# Learned estimates of DFT results (not calculations)

ML-DFT-r2SCAN gives CoZnGe [P4/nmm, #129] a plasma frequency of 4.80 eV. ML-DFT-r2SCAN gives TaCu₂SbTe₆ [P1̄, #2] a plasma frequency of 1.14 eV.